These calculated values have been blurred a little, so none is exact

Task: estimate the approximate DFT-HSE06 result for a complex of a P substitutional and interstitial H in silicon-I.
Answer: binding energy for neutral pair from neutral constituents (energy released on pairing) 1.78 eV

Task: estimate the approximate DFT-HSE06 result for Cd on In's site next to a vacancy of P in zinc-blende InP (space group F-43m).
Answer: binding energy for Cd_{In}¹⁻ + V_{P}³⁺ ⇌ (Cd_{In}-V_{P})²⁺ (energy released on pairing) 1.07 eV

Task: estimate the approximate DFT-HSE06 result for a complex of F at the O position and a La vacancy in rhombohedral lanthanum aluminate (space group No. 167).
Answer: binding energy for Fermi energy at the valence band edge (energy released on pairing) -0.05 eV

Task: estimate the approximate DFT-HSE06 result for a complex of a Be substitutional and a Be substitutional in cubic diamond (carbon).
Answer: binding energy for neutral pair from neutral constituents (energy released on pairing) 2.81 eV